A fitted model's guesses for real and hypothetical materials (not simulated directly)

Q: What does ML-r²SCAN give for hexagonal Y$_{3}$NiGa$_{3}$Sn$_{2}$ (P-62m)?
A: The intensity reflection coefficient at 633 nm is 53 %.

Q: What does ML-r²SCAN+rVV10 give for monoclinic Gd$_{3}$Al$_{2}$Cl$_{2}$ (C2/m)?
A: The intensity reflection coefficient at 633 nm is 42 %.

Task: estimate the ML-r²SCAN result for monoclinic Y$_{2}$ScRu$_{3}$ (Cm).
Answer: intensity reflection coefficient at 633 nm 57 %

Task: estimate the ML-r²SCAN result for orthorhombic Mn$_{12}$SiAg$_{2}$Au$_{3}$N$_{6}$ (Amm2).
Answer: intensity reflection coefficient at 633 nm 51 %